This document contains no calculations or measurements, only machine-learned estimates of what each named method would give. Some random noise has been added.

Based on ML-r2SCAN+rVV10, the film-substrate work of separation (including relaxation, with the impurity remaining on the surface where it is more stable) for Bi(0001) on Sc-ended ScB2(0001) (aluminium diboride structure) with 6.3e14 atoms/cm² of Cr where the two meet (remark: this method has passed no lab check, and failed one on pairs that react) is estimated at about 2.28 J/m2.
Question: For Os(0001) deposited over a sheet density of 1.2e15 B atoms per cm² on MoN(10-10) (δ-MoN structure) (remark: this method has passed no lab check, and failed one on pairs that react), what is the interfacial work of separation in ML-r2SCAN+rVV10? Answer: 3.8 J/m².
In the ML-r2SCAN description of In(101) on HfO2(100) (polar orthorhombic hafnia structure) with 4.0e14 atoms/cm² of Mn between them (remark: not checked against measurements), the impurity-modified work of separation is about 0.6 J/m2.
Based on ML-r2SCAN, the impurity-modified work of separation for the Ta(110)/baddeleyite-type HfO2(-111) junction incorporating Mg at a dose of 9.2e14 cm^-2 (remark: not checked against measurements) is estimated at 1.0 J/m2.
According to ML-r2SCAN+rVV10, the interfacial work of separation (both surfaces relaxed, impurity retained by the one that binds it more strongly) for Sc(0001) bonded to B-ended ZrB2(0001) (aluminium diboride structure) with a sheet density of 4.9e14 F atoms per cm² in between (remark: this method has passed no lab check, and failed one on pairs that react) equals about 6.7 J/m2.
With the ML-r2SCAN functional, the separation energy per unit area (after relaxation, impurity kept on the side that minimizes the energy) for Cu3Au(111) on rutile-type IrO2(110) with 5.0 Cl atoms per square nanometre between them (remark: not checked against measurements) works out to 0.7 J/m².
ML-r2SCAN+rVV10 predicts the work of adhesion (energy per area to part the interface into relaxed surfaces, leaving the impurity where the energy is lower) for Li(110)/ζ-Fe2N-type Mo2C(111) with C at an areal density of 9.2 nm^-2 between film and substrate (remark: this method has passed no lab check, and failed one on pairs that react) to be 2.4 J/m².
Result for the Nb(110)-on-Ti-ended 211 MAX-type Ti2AlN(0001) interface carrying S at 5.2 atoms per nm² (remark: not checked against measurements), ML-r2SCAN level, relaxed film-substrate work of separation: 2.4 J/m2.
The separation energy per unit area (after relaxation, impurity kept on the side that minimizes the energy) that ML-r2SCAN+rVV10 assigns to the Cu(001)/MoSi2(001) (molybdenum disilicide structure) junction incorporating 9.8 atoms/nm² of N (remark: this method has passed no lab check, and failed one on pairs that react) is 2.03 J/m².
We report the ML-r2SCAN+rVV10 relaxed separation energy per unit area for W(110) on β-YF3-type YF3(001) with 5.7 atoms of P per square nanometre between them (remark: this method failed a lab check: a work of adhesion's change between two substrates) as about 0.6 J/m2.
We report the ML-r2SCAN+rVV10 relaxed work of separation for the Pd(111)/spinel-type MgAl2O4(001) boundary decorated with 0.19 ML of Al (remark: this method failed a lab check: a work of adhesion's change between two substrates) as 1.5 J/m².
Question: For the Sn(100)-on-MoO2(-101) (tugarinovite structure) interface carrying a sheet density of 7.4e14 C atoms per cm² (remark: this method has passed no lab check, and failed one on pairs that react), what is the separation energy per unit area (after relaxation, impurity kept on the side that minimizes the energy) in ML-r2SCAN+rVV10? Answer: 0.7 J/m².
With exchange and correlation described by ML-r2SCAN, the interfacial work of separation for the Ir(111)/spinel-type ZnGa2O4(001) interface after the addition of F at a dose of 6.5e14 cm^-2 (remark: not checked against measurements) is 0.4 J/m2.
Q: What is the ML-r2SCAN separation energy per unit area (after relaxation, impurity kept on the side that minimizes the energy) for CoSi(110) (FeSi structure) covered first with O at 4.9 atoms per nm² and then with Au(001) (remark: not checked against measurements)? A: about 0.5 J/m2.
